Estimated by a model fitted to DFT

4H-SiC, Br_Si substitution beside Al in place of one Si atom; estimated HSE06 (remark: shallow levels aren't counted); -1/-2 level, VBM-referenced: 2.9 eV
monoclinic ZrO2, Si_O substitutional defect with the F_i defect as its nearest neighbour; ML-predicted HSE06 (remark: shallow levels aren't counted); thermodynamic charge transition level (+4/+3) from the valence band: 1.78 eV
HfO2 [Pca21], interstitial Co atom adjacent to the La-on-Hf substitution; surrogate HSE06 (remark: shallow levels aren't counted); -1/-2 ionization level above the VBM: 5.13 eV
α-quartz SiO2, Al replacing a Si atom paired with an As atom occupying an O site; ML-predicted HSE06 (remark: shallow levels aren't counted); ε(+4/+2) referenced to the valence band edge: 0.72 eV